Predictions of a model fitted to DFT for materials that may not exist.

[ML-r²SCAN] BaSrTeO5 (Imm2) (remark: without LO-TO splitting): highest phonon wavenumber at q = 0 (without LO–TO splitting) = 756 cm-1
[ML-r²SCAN] Sc4AuGaC2 (P-6m2): estimated band gap Eg = 0.0 eV
[ML-r2SCAN+rVV10 with HSE06 band edges] Al(111) on Si2N2O(110) (sinoite structure): n-type SBH = 3.8 eV
[ML-r2SCAN with HSE06 band edges] Ba2GaNbO6 (P-3m1), Te on Nb's site (remark: further charges may be stable): (1-/0) acceptor level above the valence band = 3.5 eV
[ML-r²SCAN] hafnium metal (Hf) (P6_3/mmc), dilute As solute: solution enthalpy referenced to the pure solute element = -0.7 eV
[ML-r²SCAN] Ca3NpPu2N6 (C2/m): bulk modulus B = 130 GPa
[ML-r2SCAN+rVV10 with HSE06 band edges] Hf(0001) on PbWO4(001) (scheelite structure): n-type SBH = 1.1 eV
[ML-PBEsol] Ti3WN2(120) (Amm2): surface formation energy = 2.7 J/m2
[ML-r²SCAN] Ru7Ta3 (P6_3mc) (remark: without LO-TO splitting): highest phonon wavenumber at q = 0 (without LO–TO splitting) = 256 cm-1
[ML-r2SCAN+rVV10] amorphous Ga42Sn24In17Hf17 oxide (remark: a learned potential made the glass): energy of formation from the elements = -2.2 eV per atom
[ML-r²SCAN] palladium (Pd) (I4/mmm), dilute Ir solute: solution enthalpy referenced to the pure solute element = 0.4 eV
[ML-r²SCAN] amorphous W0.47Zr0.34Ni0.12Mo0.07 alloy (remark: a learned potential made the glass): energy of formation from the elements = 0.2 eV per atom
[ML-HSE06, on the structure from r2SCAN+U] BeFeF5 (C2/c): electronic dielectric constant = 2.2
[ML-r2SCAN with HSE06's shift] a-Hf0.96Al0.04O1.98 (remark: a learned potential made the glass; this method failed a lab check): estimated Tauc bandgap Eg = 5.5 eV
[ML-r2SCAN+rVV10] Be20Al14Si9As28P6(001) (P-4m2): surface formation energy = 1.2 J/m2
[ML-r2SCAN+rVV10 with HSE06 band edges] F-43m InP(110) on Fd-3m Ge(100), fit 3: hole barrier from InP into Ge = -1.0 eV